Calculated results with some random noise added

beta-gallia, complex formed by a hafnium atom occupying a gallium lattice site and interstitial oxygen (Hf_Ga–O_i)
functional: approximate HSE06
binding energy of the complex (Hf_Ga• + O_i′′ → (Hf_Ga–O_i)′, positive means attraction): 2.05 eV

4H-silicon carbide (space group P63mc), complex formed by a chlorine atom occupying a carbon lattice site and a titanium atom occupying a silicon lattice site (Cl_C–Ti_Si)
functional: approximate HSE06
binding energy of the complex (Cl_C× + Ti_Si× → (Cl_C–Ti_Si)×, positive means attraction): 1.47 eV

antiferrodistortive strontium titanium oxide, complex formed by a sodium atom occupying a strontium lattice site and a sodium atom occupying a strontium lattice site (Na_Sr–Na_Sr)
functional: approximate HSE06
remark: sensitive to the host's soft mode; the perfect host can distort, which the reference lacks
binding energy of the complex (Na_Sr′ + Na_Sr′ → (Na_Sr–Na_Sr)′′, positive means attraction): -0.37 eV

zinc(II) oxide, complex formed by a silicon atom occupying a zinc lattice site and a vacancy on the zinc sublattice (Si_Zn–V_Zn)
functional: approximate HSE06
binding energy of the complex (Fermi level in the middle of the gap, positive means attraction): 1.53 eV